Surrogate-model predictions

compound	functional	remark	result
TmMg(110)/Tl(0001)	estimated r2SCAN+rVV10	-	ideal work of separation (W_sep) 1.72 J m⁻²
Fm-3m ErSb(100) on Fd-3m Ti2C(100)	estimated r2SCAN+rVV10	-	ideal work of separation (W_sep) 2.25 J m⁻²
Cu3Sn(001)/MgGeAs2(110)	estimated r2SCAN+rVV10	this method failed a lab check: work of separation	ideal work of separation (W_sep) 1.23 J m⁻²
Nb(111)/TiIr3(110)	estimated r2SCAN+rVV10	-	ideal work of separation (W_sep) 6.29 J m⁻²
HfB2(10-11)/Cu(111)	estimated r2SCAN+rVV10	-	ideal work of separation (W_sep) 3.45 J m⁻²
Ir(110)/TaB2(10-11)	estimated r2SCAN+rVV10	-	ideal work of separation (W_sep) 4.55 J m⁻²
NdCd(110)/Nd2O2Se(0001)	estimated r2SCAN+rVV10	this method failed a lab check: work of separation	ideal work of separation (W_sep) 1.2 J m⁻²
Bi(0001) on W2C(111) (ζ-Fe2N structure)	estimated r2SCAN+rVV10	this method has passed no lab check, and failed one on pairs that react	separation work 1.92 J m⁻²
NbP(103)/In(110)	estimated r2SCAN+rVV10	-	ideal work of separation (W_sep) 1.41 J m⁻²
ZrPtGe(100)/SrTiO3(110)	estimated r2SCAN+rVV10	this method failed a lab check: work of separation	ideal work of separation (W_sep) 2.22 J m⁻²
hexagonal C(0001)/VTc(110)	estimated r2SCAN+rVV10	-	ideal work of separation (W_sep) 0.95 J m⁻²
CaMg2Bi2(10-11)/K2S(111)	estimated r2SCAN+rVV10	-	ideal work of separation (W_sep) 0.45 J m⁻²
NdCd(111)/Si2N2O(100)	estimated r2SCAN+rVV10	this method failed a lab check: work of separation	ideal work of separation (W_sep) 3.05 J m⁻²
NaCl(110)/cubic ZnS(110)	estimated r2SCAN+rVV10	-	ideal work of separation (W_sep) 0.74 J m⁻²
Ti2AlC(0001)/Pr2O2S(0001)	estimated r2SCAN+rVV10	this method failed a lab check: work of separation	ideal work of separation (W_sep) 2.13 J m⁻²
TmAu(111)/SrMg2As2(10-11)	estimated r2SCAN+rVV10	this method failed a lab check: work of separation	ideal work of separation (W_sep) 1.42 J m⁻²
Ir(111) deposited on Ti-terminated Ti2SC(0001)	estimated r2SCAN+rVV10	this method has passed no lab check, and failed one on pairs that react	separation work 5.93 J m⁻²
P63/mmc Ti3Al(0001) on I-42d AgAlS2(103)	estimated r2SCAN+rVV10	this method failed a lab check: work of separation	ideal work of separation (W_sep) 2.54 J m⁻²
Cs(110)/TiN(100)	estimated r2SCAN+rVV10	-	ideal work of separation (W_sep) 0.34 J m⁻²
P6/mmm ZrB2(10-11) on R-3m PtCoO2(11-20)	estimated r2SCAN+rVV10	-	ideal work of separation (W_sep) 3.31 J m⁻²
Fm-3m Au(110) on Cmcm VB(001)	estimated r2SCAN+rVV10	-	ideal work of separation (W_sep) 3.75 J m⁻²
Pd(111) deposited on O-terminated PtCoO2(0001)	estimated r2SCAN+rVV10	this method has passed no lab check, and failed one on pairs that react	separation work 2.88 J m⁻²
ScPt3(100)/Sc5Si3(0001)	estimated r2SCAN+rVV10	-	ideal work of separation (W_sep) 4.03 J m⁻²
ZrRh3(111)/CuCl(110)	estimated r2SCAN+rVV10	this method failed a lab check: work of separation	ideal work of separation (W_sep) 1.65 J m⁻²
Fd-3m Lu2Ti2O7(110) on I4/mcm BaTe2(112)	estimated r2SCAN+rVV10	-	ideal work of separation (W_sep) 0.73 J m⁻²
Ta2C(0001)/BP(111)B	estimated r2SCAN+rVV10	this method failed a lab check: work of separation	ideal work of separation (W_sep) 3.86 J m⁻²
Pm-3m TiIr3(100) on P21/m ZrSe3(101)	estimated r2SCAN+rVV10	this method failed a lab check: work of separation	ideal work of separation (W_sep) 2.89 J m⁻²
HgIn(10-14)/Cu2SnTe3(010)	estimated r2SCAN+rVV10	-	ideal work of separation (W_sep) 0.75 J m⁻²
TlBiTe2(01-12)/ZnGa2O4(110)	estimated r2SCAN+rVV10	-	ideal work of separation (W_sep) 0.76 J m⁻²
CuAu(101) deposited on WSi2(110)	estimated r2SCAN+rVV10	this method has passed no lab check, and failed one on pairs that react	separation work 2.92 J m⁻²
YNbO4(010)/CaMg2As2(0001)	estimated r2SCAN+rVV10	-	ideal work of separation (W_sep) 0.75 J m⁻²
Rb2HgO2(001)/LiBr(100)	estimated r2SCAN+rVV10	-	ideal work of separation (W_sep) 0.23 J m⁻²